Surrogate-model predictions

- baddeleyite-type HfO<sub>2</sub>, complex formed by a Li substitutional on Hf and an interstitial K atom: ML-estimated HSE06 binding energy E<sub>b</sub> (Li<sub>Hf</sub><sup>×</sup> + K<sub>i</sub><sup>•</sup> -> (Li<sub>Hf</sub>-K<sub>i</sub>)<sup>•</sup>, isolated defects minus complex) 1.15 eV
- 3C-SiC in F-43m, complex formed by a B substitutional on Si and an In substitutional on Si: ML-predicted HSE06 (remark: shallow levels aren't counted) transition level ε(1-/2-) measured from the VBM 1.16 eV